{"compound": "ZnScSO6", "space_group": "P-31c", "method": "ML-r2SCAN meta-GGA", "E_form [eV atom⁻¹]": -1.87}
{"compound": "Ru5Rh4", "space_group": "I4/mmm, No. 139", "method": "ML-r²SCAN+rVV10", "E_form [eV atom⁻¹]": 0.02}